Machine-learning estimates, not calculations

formula & symmetry & system & method & result \\
\hline
alpha-Al2O3 & R-3c & first-neighbour pair formed by the Ti-on-Al substitution and the In_Al substitutional defect & ML-predicted HSE06 & binding energy (positive if they attract) (In_Al(0) + Ti_Al(-1) → In_Al–Ti_Al(-1)) 0.2 eV \\
m-HfO2 & - & Si on Hf's site next to interstitial Na & ML-estimated HSE06 & Fermi-level-dependent binding energy at the host's own trapped hole's level 0.29 eV \\